orthorhombic Mg3Cu2Ga9(001) surface in Immm, No. 71 by ML-r2SCAN+rVV10 → workfunction 4.12 eV